Surrogate-model predictions for materials that may not exist (not simulated directly).

Task: estimate the ML-HSE06+SOC result for Al0.6875Ga0.3125As/In0.875Al0.125As on InP(001) (remark: this method failed a lab check).
Answer: valence band offset ΔE$_{v}$ (positive if lower in In$_{0.875}$Al$_{0.125}$As) -0.24 eV